Surrogate-model predictions

SrHg(110) (Pm-3m)/YPt2(110) (Fd-3m) by ML-estimated r²SCAN+rVV10 -> work of separation 2.42 J/m²
PtSi(100) (Pnma)/LaH2(111) (Fm-3m) by ML-estimated r²SCAN+rVV10 -> work of separation 2.5 J/m²
NbB2(10-11) (P6/mmm)/TaC(100) (Fm-3m) by ML-estimated r²SCAN+rVV10 -> work of separation 2.27 J/m²
NbAu2(10-11) (P6/mmm)/TiSi2(001) (Cmcm) by ML-estimated r²SCAN+rVV10 -> work of separation 3.13 J/m²
Ti5Si3(10-10) (P63/mcm)/TiB(101) (Pnma) by ML-estimated r²SCAN+rVV10 -> work of separation 4.38 J/m²
BaNiO3(10-10) (P63/mmc)/BaMg2Bi2(0001) (P-3m1) by ML-estimated r²SCAN+rVV10 -> work of separation 1.21 J/m²
HfB2(0001) (P6/mmm)/CuAl2(110) (I4/mcm) by ML-estimated r²SCAN+rVV10 -> work of separation 3.87 J/m²
Ta(110) (Im-3m)/GaBO3(10-11) (R-3c) by ML-estimated r²SCAN+rVV10 (remark: this method failed a lab check: work of separation) -> work of separation 2.37 J/m²
Fm-3m Ag(111) on C2/m SrBi2O4(100) by ML-estimated r²SCAN+rVV10 (remark: this method failed a lab check: work of separation) -> work of separation 0.56 J/m²
Nb4O5(201) (P42/nmc)/CuBS2(101) (I-42d) by ML-estimated r²SCAN+rVV10 (remark: this method failed a lab check: work of separation) -> work of separation 1.16 J/m²
ZnS(100) (F-43m)/InGaP2(112) (P-4m2) [zincblende (110)] by ML-estimated r²SCAN+rVV10 -> work of separation 0.76 J/m²
ScRh3(110) (Pm-3m)/Hf(0001) (P63/mmc) by ML-estimated r²SCAN+rVV10 -> work of separation 5.86 J/m²
Ni3B(010) (Pnma)/TaN(100) (Fm-3m) by ML-estimated r²SCAN+rVV10 -> work of separation 3.87 J/m²
Ag2BaS2(10-11) (P-3m1)/BaMg2P2(10-11) (P-3m1) by ML-estimated r²SCAN+rVV10 -> work of separation 1.16 J/m²
Li(110) (Im-3m)/LaZn5(0001) (P6/mmm) by ML-estimated r²SCAN+rVV10 -> work of separation 2.1 J/m²
Ti3B4(001) (Immm)/LaVO4(001) (P21/c) by ML-estimated r²SCAN+rVV10 (remark: this method failed a lab check: work of separation) -> work of separation 2.09 J/m²
TaGe2(10-10) (P6222)/CaCl2(100) (Pnnm) by ML-estimated r²SCAN+rVV10 (remark: this method failed a lab check: work of separation) -> work of separation 0.78 J/m²
InF3(01-12) (R-3c)/ScAl3N4(010) (Cm) [wurtzite (11-20)] by ML-estimated r²SCAN+rVV10 -> work of separation 2.56 J/m²
TlInSe2(110) (I4/mcm)/LaSeF(10-12) (P63/mmc) by ML-estimated r²SCAN+rVV10 -> work of separation 0.87 J/m²
Bi2Ir2O7(100) (Fd-3m)/BaSiF6(10-10) (R-3m) by ML-estimated r²SCAN+rVV10 (remark: this method failed a lab check: work of separation) -> work of separation 0.36 J/m²
TiPtGe(110) (F-43m)/LaYO3(100) (Pnma) by ML-estimated r²SCAN+rVV10 -> work of separation 2.56 J/m²
CaZn2P2(0001) (P-3m1)/BaS3(101) (P-421m) by ML-estimated r²SCAN+rVV10 -> work of separation 0.51 J/m²
DyCl3(010) (Cmcm)/Bi2Te2S(0001) (R-3m) by ML-estimated r²SCAN+rVV10 -> work of separation 0.19 J/m²
I4/mmm Bi2O2Te(103) on Pm-3m TlBr(110) by ML-estimated r²SCAN+rVV10 -> work of separation 0.44 J/m²